In0.25Al0.625Ga0.125As/AlSb on Al0.5625Ga0.4375As(001); ML-HSE06+SOC (remark: this method failed a lab check); VBO (In<sub>0.25</sub>Al<sub>0.625</sub>Ga<sub>0.125</sub>As relative to AlSb): -0.98 eV
CdTe/Mg<sub>0.25</sub>Cd<sub>0.75</sub>Te (substrate: MgS<sub>0.0625</sub>Te<sub>0.9375</sub>(001)); ML-HSE06+SOC (remark: this method failed a lab check); CBO (Cd<sub>0.75</sub>Mg<sub>0.25</sub>Te relative to CdTe): 0.21 eV
ScPtGa2 in Cmcm, (041) surface; ML-r2SCAN meta-GGA; surface formation energy: 1.48 J/m²
tetragonal Mg<sub>3</sub>SSe<sub>2</sub> in I-4m2, temperature: 300; ML-r2SCAN+rVV10; direction-averaged phonon thermal conductivity of the isotopically pure crystal at 300 K from the Boltzmann transport equation with r2SCAN: 17.4 W/(m·K)